ML estimates (not simulated directly):

| Formula | Space group | Case | Theory | Remark | Result |
|---|---|---|---|---|---|
| Bi | R-3m | dilute Pd solute | ML-r2SCAN+rVV10 | - | solution energy relative to the elemental solute 0.66 eV |
| TaGeSi | Cmcm | (100) surface | ML-r2SCAN | - | surface energy σ 1.81 J m-2 |
| Mg18Sc22ZnNi8Rh31 | P-62m | - | ML-r2SCAN, quasi-harmonic to first order | - | r²SCAN orientation-averaged coefficient of linear thermal expansion at 300 K 10.9 10⁻⁶/K |
| ErBi/Si (110) metal-semiconductor junction | - | - | ML-r2SCAN | - | γ_int 0.91 J m-2 |
| interface of β-AlInxGa1−xO3 (x = 0.25) with β-Al1.25In0.5Ga0.25O3, (001) orientation, at the in-plane lattice constant of β-Al1.25Ga0.75O3 | - | - | an ML model of a dielectric-dependent hybrid + SOC | this method failed a lab check | CBM of β-Al1.25In0.5Ga0.25O3 relative to β-AlIn0.25Ga0.75O3 -0.17 eV |
| In3SeCl7 | P3m1 | - | ML-HSE06 | - | predicted E_gap 3.83 eV |
| W2Fe2GaSb | I-42d | - | ML-HSE06 | - | predicted E_gap 0.81 eV |
| GaN with an amorphous Zn2B2O5 overlayer | - | - | ML-r2SCAN with hybrid band edges | a learned potential made the glass; this method failed a lab check | electron tunneling barrier 1.80 eV |
| CsAuTe | Cmcm | (100) surface plane, from the bulk band edges | ML-HSE06 | - | E_vac − E_VBM 4.60 eV |
| NaVN2 | Fd-3m | - | ML-r2SCAN | without LO-TO splitting | top zone-centre optical mode 940 cm⁻¹ |
| Pb3Se2S | Pmmn | - | ML-r2SCAN+rVV10 | - | incompressibility 53 GPa |
| film of tetragonal Ba2SnO4 (001) on hexagonal MoS2 (0001) | - | - | ML-r2SCAN+rVV10 with HSE06 band edges | - | VBM of Ba2SnO4 relative to MoS2 0.10 eV |
| amorphous Si57Zr32Al11 oxide | - | - | ML-r2SCAN+rVV10 | a learned potential made the glass | Young's modulus E 80 GPa |
| RbCeRhS3 | P2_12_12_1 | - | ML-r2SCAN+rVV10 | - | plasma frequency ω_p 0.95 eV |
| CsK6NaAu4Si4 | Pbca | - | ML-r2SCAN | - | predicted E_gap 0.87 eV |
| Sr4Mn3O10 | Cmce | (150) surface plane | ML-r2SCAN | - | E_vac − E_VBM 5.01 eV |